Surrogate-model predictions for materials that may not exist

RbCaNpBr6 (P21/m) / ML-r2SCAN+rVV10 / m*_DOS,h: 17 mₑ
InLiSb (No. 12) / ML-r2SCAN+rVV10 / m*_DOS,h: 0.8 mₑ
ScSO4Cl (No. 2) / ML-r2SCAN+U / m*_DOS,h: 6 mₑ
RuNiLa2O8 (No. 65) / ML-r2SCAN+U / m*_DOS,h: 3.7 mₑ
Ag2CaSiSe3S (No. 1) / ML-r2SCAN+rVV10 / m*_DOS,h: 0.5 mₑ
Ba9NiH10C12S2N12 (No. 2) / ML-r2SCAN+rVV10 / m*_DOS,h: 8 mₑ
NbZrO5 (C2/c) / ML-r2SCAN+U / m*_DOS,h: 5 mₑ
NaFr4F5 (No. 79) / ML-DFT (r2SCAN) / m*_DOS,h: 13 mₑ
Al20H26N4NiO8 (No. 2) / ML-r2SCAN+rVV10 / m*_DOS,h: 7 mₑ
Co3Mn3P2O12 (No. 9) / ML-r2SCAN+U / m*_DOS,h: 8 mₑ
ordered Rb0.5K0.5Sn0.5Si1.5As3 (No. 15) / ML-DFT (r2SCAN) / m*_DOS,h: 1.3 mₑ
KIF8 (P4/nmm) / ML-DFT (r2SCAN) / m*_DOS,h: 19 mₑ